Properties predicted by machine learning (not first-principles results).

Task: estimate the ML-DFT (r2SCAN) result for Pt4SrGe6 (space group C2/c) (remark: without LO-TO splitting).
Answer: maximum zone-center phonon frequency (no LO-TO splitting) 250 cm^-1